Machine-learning estimates, not calculations

[surrogate r2SCAN+rVV10] RuAl(110)/cubic perovskite-type SrMoO3(110) (remark: this method has passed no lab check, and failed one on pairs that react): work of separation = 2.09 J m⁻²